ZrSiSe (P4/nmm), Si and Se on each other's sites, charge: 0 by ML-DFT-r2SCAN → energy to exchange two nearby atoms 3.3 eV
CsNdCuTe3 (#63), Cs and Cu on each other's sites, charge: 0 by ML-DFT-r2SCAN → energy to exchange two nearby atoms 2.7 eV
Ag8Pb3 (#166), Ag and Pb on each other's sites, charge: 0 by ML-DFT-r2SCAN → energy to exchange two nearby atoms 0.2 eV
ordered W0.75Mo0.25Se2 (#187), Mo and W on each other's sites, charge: 0 by ML-r2SCAN+rVV10 → energy to exchange two nearby atoms 0.0 eV